Estimated by a model fitted to DFT

## BaSb2O6(10-11) [P-31m]/Sr3BiN(110) [Pm-3m]
ML-r2SCAN+rVV10 results
interfacial work of separation: 1.1 J/m2

## WTe2(001) [Pmn2_1]/NbO(110) [Pm-3m]
ML-r2SCAN+rVV10 results
interfacial work of separation: 0.71 J/m2

## Sb(0001) [R-3m]/HfB2(11-20) [P6/mmm]
ML-r2SCAN+rVV10 results
interfacial work of separation: 1.47 J/m2

## Fm-3m VN(100) on F-43m YNiSb(100)
ML-r2SCAN+rVV10 results
remark: this method failed a lab check: work of separation
interfacial work of separation: 1.82 J/m2

## Nb5Ge3(110) [I4/mcm]/Mn2Au(001) [I4/mmm]
ML-r2SCAN+rVV10 results
interfacial work of separation: 3.47 J/m2

## ZrH2(101) [I4/mmm]/SrP(10-10) [P-62m]
ML-r2SCAN+rVV10 results
remark: this method failed a lab check: work of separation
interfacial work of separation: 1.36 J/m2

## V2Se9(110) [C2/c]/PdSe2(001) [Pbca]
ML-r2SCAN+rVV10 results
interfacial work of separation: 0.24 J/m2

## Na(110) [Im-3m]/VRh3(111) [Pm-3m]
ML-r2SCAN+rVV10 results
interfacial work of separation: 1.63 J/m2